Surrogate-model predictions

1. monoclinic ordered Hf0.5Zr0.5O2 (Pc), pair made of iron replacing zirconium and titanium replacing hafnium, long-range-ordered alloy: ML-estimated DFT-HSE06 (remark: shallow levels aren't counted) (4−/5−) level relative to the valence band maximum 5.57 eV
2. α-quartz silica (P3221), pair made of gallium replacing oxygen and hafnium replacing silicon: ML-predicted DFT-HSE06 (remark: shallow levels aren't counted) (+/0) level relative to the valence band maximum 3.89 eV
3. monoclinic zirconia, pair made of a potassium interstitial defect and a potassium interstitial defect: surrogate DFT-HSE06 (remark: shallow levels aren't counted) (2+/0) level relative to the valence band maximum 4.84 eV
4. gallium nitride, pair made of silicon replacing gallium and the nitrogen vacancy: surrogate DFT-HSE06 (remark: shallow levels aren't counted) (4+/2+) level relative to the valence band maximum 0.1 eV